## Sb2TeSe2 [R3m]
ML-r2SCAN and r2SCAN+rVV10 results
static dielectric constant ε_0: 155

## Y7TmO12 [C2/c]
ML-r²SCAN results
static dielectric constant ε_0: 12.9

## BaErAgO3 [Pmmn]
ML-r2SCAN and r2SCAN+rVV10 results
static dielectric constant ε_0: 15.4

## Mn2Al2Te3S [C2]
ML-r2SCAN and r2SCAN+rVV10 results
static dielectric constant ε_0: 9.1

## CrP3O9 [P-6c2]
ML-r2SCAN+U and HSE06 results
static dielectric constant ε_0: 4.92

## Sr3NdAg3O4F4 [P3]
ML-r²SCAN results
static dielectric constant ε_0: 15.6

## CsPb5ScO12 [C2/m]
ML-r2SCAN and r2SCAN+rVV10 results
static dielectric constant ε_0: 13.3

## Gd4N2S3 [C2/m]
ML-r2SCANh results
static dielectric constant ε_0: 14.8

## RbAg3ZrSe4 [P1]
ML-r2SCAN and r2SCAN+rVV10 results
static dielectric constant ε_0: 8.9

## RbLiBeF4 [P6_3]
ML-r²SCAN results
static dielectric constant ε_0: 5.10

## LiRaFeF6 [I-4]
ML-r2SCAN+U and HSE06 results
static dielectric constant ε_0: 9.4

## Hf2Zr4GeSe14 [C2/c]
ML-r2SCAN and r2SCAN+rVV10 results
static dielectric constant ε_0: 24.5

## silver sulfate [I-42m]
ML-r²SCAN results
static dielectric constant ε_0: 8.8

## MgVSiNiO6 [R3c]
ML-r2SCAN+U and HSE06 results
static dielectric constant ε_0: 12.3

## Rb2FeF5 [Pnma]
ML-r2SCAN+U and HSE06 results
static dielectric constant ε_0: 7.1

## Rb2LiGdCl6 [Fm-3m]
ML-r2SCAN and r2SCAN+rVV10 results
static dielectric constant ε_0: 9.7